glassy silicon-antimony-tellurium-sulfur (3 at.% Si, 36 at.% Sb, 20 at.% Te and 41 at.% S) by an ML model of a learned potential -> density 4.6 g/cm³
film of KCl(100) on BaGeO₃(001) by ML-r²SCAN+rVV10 (remark: this method failed a lab check) -> work of separation 0.4 J/m²
Y₃Cu/a-SiO₂ by ML-r²SCAN (remark: a learned potential made the glass; this method failed a lab check) -> effective work function 3.2 eV
C₁₃H₈BrN₃O in P1̄, #2 by ML-HSE -> predicted band gap 3.1 eV